Values estimated by a neural network (not first-principles results).

When rhombohedral Mn2Co3Ga(10-14) (R-3m, #166) is calculated with ML-RPBE, the RPBE-calculated adsorption energy E_ads for OH is -0.54 eV.
When monoclinic Ga4TeH8(20-1) (C2/m, #12) is calculated with an ML model of the study of adsorption in HSE06+D4 (starting from r2SCAN's structures), the ΔE_ads of N (HSE06-D4) is 1.68 eV.
We ran ML-r2SCAN on the (01-12) surface of Y3Zn (R3m) and found that its meta-GGA (r2SCAN) adsorption energy for *H is -1.19 eV.
When the (110) surface of Li3Pt3P2 (Cmcm) is calculated with ML-RPBE, the E_ads(Cl) from RPBE is -1.42 eV.
We ran ML-RPBE on cubic Zr3Ga3W(111) (Fd-3m, #227) and found that its RPBE-calculated adsorption energy E_ads for OH is -2.08 eV.
When the (102) surface of La7Si8P8W (Fmmm) is calculated with ML-RPBE, the E_ads(N) from RPBE is -0.78 eV.
When hexagonal Ti2Mn3Ga(10-12) (P63/mmc, #194) is calculated with ML-r2SCAN, the meta-GGA (r2SCAN) adsorption energy for *S is -3.30 eV.
We ran ML-r2SCAN on hexagonal Ga2V3Hg2N4(0001) (P63/mmc, #194) and found that its meta-GGA (r2SCAN) adsorption energy for *O is 1.64 eV.
When the (111) surface of RhCuAs (Fm-3m) is calculated with ML-RPBE, the E_ads(H) from RPBE is -0.09 eV.
When the (130) surface of SrYSi3 (Cmcm) is calculated with ML-RPBE, the E_ads(H) from RPBE is -0.22 eV.
We ran an ML model of the study of adsorption in HSE06+D4 (starting from r2SCAN's structures) on orthorhombic Hf3NbGaGe7(110) (Imm2, #44) and found that its ΔE_ads of S (HSE06-D4) is -2.00 eV.
We ran ML-RPBE on cubic NbCo4In(110) (F-43m, #216) and found that its RPBE-calculated adsorption energy E_ads for CH3 is 0.44 eV.
We ran an ML model of the study of adsorption in HSE06+D4 (starting from r2SCAN's structures) on tetragonal TaB(100) (I41/amd, #141) and found that its ΔE_ads of H (HSE06-D4) is -1.10 eV.
We ran ML-r2SCAN on the (0001) surface of Fe11Ru33W2C12 (P-3m1) and found that its meta-GGA (r2SCAN) adsorption energy for *O is -0.38 eV.
When hexagonal Re5Si3(0001) (P63/mcm, #193) is calculated with ML-r2SCAN, the r2SCAN-calculated adsorption energy E_ads for COOH is -1.85 eV.
When monoclinic Ni2MnGe(001) (P2/m, #10) is calculated with an ML model of the study of adsorption in HSE06 (starting from r2SCAN's structures), the Ead of H using HSE06 is -0.52 eV.
When tetragonal CuZn2TlTe4(001) (I-42m, #121) is calculated with an ML model of the study of adsorption in HSE06+D4 (starting from r2SCAN+rVV10's structures), the ΔE_ads of O (HSE06-D4) is 1.98 eV.
We ran ML-r2SCAN on tetragonal Li2HgGe3Bi4(100) (I-4m2, #119) and found that its r2SCAN-calculated adsorption energy E_ads for CO is -0.38 eV.
When the (10-11) surface of Pt2Cu (P63/mmc) is calculated with ML-RPBE, the E_ads(Cl) from RPBE is -0.60 eV.
When orthorhombic BaLaBeTe3(101) (Pnma, #62) is calculated with an ML model of the study of adsorption in HSE06+D4 (starting from r2SCAN's structures), the ΔE_ads of H (HSE06-D4) is -0.75 eV.
When rhombohedral MnCo3Ge(10-11) (R3m, #160) is calculated with ML-BEEF-vdW, on RPBE's structures, the BEEF-vdW oxygen adsorption energy E_ads is -0.53 eV.
We ran ML-BEEF-vdW, on RPBE's structures on tetragonal Y2Ga3NiSn4Pd3(105) (P4/mmm, #123) and found that its BEEF-vdW hydrogen adsorption energy E_ads is -0.11 eV.
We ran ML-RPBE on cubic LaNi5Sn2Sb6(111) (Pm-3m, #221) and found that its E_ads(H) from RPBE is 0.03 eV.
When rhombohedral NiMnS3(21-34) (R-3, #148) is calculated with an ML model of the study of adsorption in HSE06+D4 (starting from r2SCAN's structures), the ΔE_ads of H (HSE06-D4) is -0.56 eV.
When rhombohedral Ni3Ge4(0001) (R3, #146) is calculated with ML-r2SCAN, the meta-GGA (r2SCAN) adsorption energy for *O is 0.49 eV.
We ran ML-RPBE on the (001) surface of Rh5AgSc6 (Pmmm) and found that its E_ads(O) from RPBE is -1.89 eV.
When orthorhombic CaMnHf2Se6(100) (Cmc21, #36) is calculated with an ML model of the study of adsorption in HSE06+D4 (starting from r2SCAN's structures), the ΔE_ads of S (HSE06-D4) is -0.19 eV.
We ran ML-RPBE on the (102) surface of Ag2O (P43212) and found that its RPBE-calculated adsorption energy E_ads for CO is -0.89 eV.
We ran ML-RPBE on monoclinic MgTiAl2C3N(001) (P21/m, #11) and found that its E_ads(O) from RPBE is -0.49 eV.
We ran ML-RPBE on cubic YHg(100) (Pm-3m, #221) and found that its E_ads(N) from RPBE is -2.05 eV.
We ran an ML model of the study of adsorption in HSE06 (starting from r2SCAN's structures) on monoclinic ScHf7W4Se12(100) (Pm, #6) and found that its Ead of N using HSE06 is -0.68 eV.
We ran an ML model of the study of adsorption in HSE06 (starting from r2SCAN+rVV10's structures) on tetragonal ZnBeTe2(112) (P-4m2, #115) and found that its HSE06 adsorption energy of CO is -0.67 eV.